Learned estimates of DFT results for materials that may not exist:

We ran ML-DFT (r2SCAN) on Ga(SeO4)F [P-1, No. 2] and found that its vibrational free energy (100 K) is 74 meV/atom.
We ran ML-r2SCAN+rVV10 on BaSr7Te8 [Fm-3m] and found that its vibrational free energy (100 K) is 9 meV/atom.
We ran ML-DFT (r2SCAN) on La2OF4 [R-3m] and found that its vibrational free energy (100 K) is 42 meV/atom.
When K2Si(IO3)6 [R-3, No. 148] is calculated with ML-DFT (r2SCAN), the vibrational free energy (100 K) is 64 meV/atom.
We ran ML-DFT (r2SCAN) on InAl15C8S8 [C2, No. 5] and found that its vibrational free energy (100 K) is 73 meV/atom.
We ran ML-r2SCAN+rVV10 on PdSiSe [P213, No. 198] and found that its vibrational free energy (100 K) is 38 meV/atom.
When Al7Se10 [R32, No. 155] is calculated with ML-DFT (r2SCAN), the vibrational free energy (100 K) is 35 meV/atom.
When SrPdF6 [R-3] is calculated with ML-DFT (r2SCAN), the vibrational free energy (100 K) is 48 meV/atom.
We ran ML-DFT (r2SCAN) on PtV2 [Pnnm, No. 58] and found that its vibrational free energy (100 K) is 32 meV/atom.
When Ca2Pd2Ag [C2/c, No. 15] is calculated with ML-DFT (r2SCAN), the vibrational free energy (100 K) is 16 meV/atom.
We ran ML-r2SCAN+rVV10 on InHg2Br5 [P21/m] and found that its vibrational free energy (100 K) is 2 meV/atom.
When Sn4Mg6F19 [I23, No. 197] is calculated with ML-DFT (r2SCAN), the vibrational free energy (100 K) is 45 meV/atom.
When K2VBr2F4 [P-1] is calculated with ML-r2SCAN+U, the vibrational free energy (100 K) is 32 meV/atom.
When TlCdP [P2221, No. 17] is calculated with ML-DFT (r2SCAN), the vibrational free energy (100 K) is 11 meV/atom.
When Li2U3BH6ClO14 [P1, No. 1] is calculated with ML-DFT (r2SCAN), the vibrational free energy (100 K) is 122 meV/atom.
When Cs2AlF5 [Pmn21, No. 31] is calculated with ML-r2SCAN+U, the vibrational free energy (100 K) is 41 meV/atom.